According to ML-r²SCAN+rVV10 with HSE06 band edges, the hexagonal Ru (101̄0)/cubic SrO (100) interface (remark: this method failed a lab check) has an n-type Schottky barrier height of 1.9 eV. According to ML-r²SCAN, a Sb electrode on a-HfSiO₄ (remark: a learned potential made the glass) has an unrelaxed interfacial separation energy per unit area of 0.2 J m⁻². According to ML-r²SCAN with hybrid band edges, amorphous La1O1.09Sr0.27 on GaN (remark: a learned potential made the glass; this method failed a lab check) has a conduction-band offset ΔE_c (La₁O₁.₀₉Sr₀.₂₇ relative to GaN) of 0.9 eV. According to ML-PBEsol, LaRuSi (P4/nmm) has a bulk resistivity at room temperature of 48 μΩ·cm. At the ML-r²SCAN+rVV10 with HSE06 band edges level, the delafossite PtCoO₂ (0001)/tetragonal Ba₂ZrO₄ (001) interface (remark: this method failed a lab check) shows an n-type Schottky barrier height of 1.3 eV. At the ML-r²SCAN level, the (010) surface of AlZrTaO6 (Pbcn) shows a surface energy γ of 1.3 J m⁻². At the ML-r²SCAN level, CdClHO₂₂Sc₆Si₆ (P3̄m1) (evaluated at temperature T = 300 K) shows an isotopically pure lattice thermal conductivity of 5 W/mK. According to ML-r²SCAN, amorphous SiO2/HfO2 with an oxide layer of 75% P and 25% Lu (remark: a learned potential made the glass; this method failed a lab check; the HfO2 is largely crystalline) has a Vth change of -0.38 V. According to ML-r²SCAN, CCo₃Mn (Pm3̄m) (remark: without LO-TO splitting) has a highest phonon wavenumber at q = 0 (without LO–TO splitting) of 639 cm-1. According to ML-r²SCAN+U+rVV10, Nb₂NiO₂₄Ta₆Zn₃ (Fddd) has a shear modulus μ of 89 GPa. According to ML-r²SCAN, the (100) surface of Ag₂O₃Si (Cmc2₁) has a ΔE_H* (r2SCAN) of -0.2 eV. According to ML-r²SCAN+rVV10 with HSE06 band edges, a tetragonal CuAlS₂ (110)/cubic SrTiO₃ (100) heterostructure has a VBM of CuAlS₂ relative to SrTiO₃ of 2.1 eV. According to ML-r²SCAN+rVV10, BaLaCuTeSe2 (Cmcm) has an average electron effective mass of 0.7 mₑ. At the ML-r²SCAN with HSE06 band edges level, a F-site vacancy in FGaO₂Sn (P4mm) (remark: further charges may be stable) shows a (0/+) defect level above the top of the valence band of 2.5 eV. At the ML-HSE06 level, the (112) surface of P₂SiZn (P4̄m2) (from the bulk band edges) shows an ionization potential (IP) of 5.7 eV. According to ML-r²SCAN with HSE06 band edges, 6H-SiC (0001) covered by GdB₂ (remark: this method failed a lab check; 4f levels left out) has an n-type Schottky barrier height of 1.1 eV.